{"formula": "La21Pt8C12Sb7", "sg": "Fm-3m, No. 225", "xc": "ML-r²SCAN", "D(EF) [per eV per atom]": 0.40}
{"formula": "V4CrRu5", "sg": "P4/mmm, No. 123", "xc": "ML-r²SCAN", "vt [km s⁻¹]": 3.3}
{"formula": "Ag3Sb2Te", "sg": "Immm, No. 71", "xc": "ML-r2SCAN+rVV10", "formation energy with SOC [eV per atom]": 0.1}
{"formula": "Si5PdRh6", "sg": "Cmmm, No. 65", "xc": "ML-r²SCAN", "lowest plasmon excitation energy [eV]": 21}